Estimates from a network trained on simulations for known or invented materials (not simulated directly):

crystal & symmetry & functional & imaginary part of the interband dielectric function at 0.5 eV \\
\hline
W3Cr4 & #139 & ML-DFT (r2SCAN) & 24.7 \\
Ba2Mg3Ag & R-3m & ML-DFT (r2SCAN) & 77 \\
Ba2CaPd3Sb4 & P-4m2 & ML-r²SCAN+rVV10 & 51 \\
Pd2TaZn & #123 & ML-DFT (r2SCAN) & 45.2 \\
La4Rh7Mg6 & Im-3m & ML-DFT (r2SCAN) & 71 \\
Hf3ZrSc4Ti8As8 & #1 & ML-DFT (r2SCAN) & 57 \\
HfZr8NbN6 & #156 & ML-DFT (r2SCAN) & 59 \\
BaAg2Au3 & Cmcm & ML-DFT (r2SCAN) & 54 \\
Sn4Pt5Ti & P4/mmm & ML-DFT (r2SCAN) & 76 \\
Nb2CdSe & #63 & ML-DFT (r2SCAN) & 45.4 \\
V2W3Mo2 & #12 & ML-DFT (r2SCAN) & 54 \\
ZrPd4Sb & #65 & ML-DFT (r2SCAN) & 29.0 \\
Sr2Cu6P3 & P-62m & ML-DFT (r2SCAN) & 8.2 \\
WGa & #63 & ML-DFT (r2SCAN) & 28.9 \\
Cu4NiTeRhSe6S & #123 & ML-DFT (r2SCAN) & 44.9 \\
Mg15Si2Ag3Pt4 & R-3 & ML-DFT (r2SCAN) & 98 \\